# Approximate values from a learned model for possibly hypothetical materials (not first-principles results)

crystal	space group	theory	remark	highest zone-center phonon [cm-1]
BaSm2(P2O7)2	P-1, no. 2	ML-r²SCAN+U	without LO-TO splitting	1214
CsPO3 (caesium metaphosphate)	P3_1, no. 144	ML-r2SCAN	without LO-TO splitting	1243
In2Ga2TeSe3	C2, no. 5	ML-r2SCAN	without LO-TO splitting	246
La2Ta2Al7RhO20	P1	ML-r²SCANh	without LO-TO splitting	893
Na2Ni(SeO4)2·2H2O	P-1, no. 2	ML-r²SCAN+U	without LO-TO splitting	3501
MgSiS3	Pm	ML-r²SCAN+rVV10	without LO-TO splitting	604
NaGaSb2	P2_1/c, no. 14	ML-r²SCAN+rVV10	without LO-TO splitting	218
Li3LaBe3ReH17	P2_1/m, no. 11	ML-r2SCAN	without LO-TO splitting	2206